Machine-learning estimates, not calculations

Q: What does ML-estimated r²SCAN+rVV10 give for InGaN2(100) [wurtzite (11-20)] on SrGeTeO6(11-20)?
A: The work of separation is 1.2 J/m².

Q: What does ML-estimated r²SCAN+rVV10 give for Pm-3m LaCd(110) on P4/nmm LaSF(101) (remark: this method failed a lab check: work of separation)?
A: The work of separation is 1.2 J/m².

Q: What does ML-estimated r²SCAN+rVV10 give for the interface between Ag(111) and Sr-ended SrSnO3(010) (remark: this method failed a lab check: a work of adhesion's change between two substrates)?
A: The work of separation is 0.7 J/m².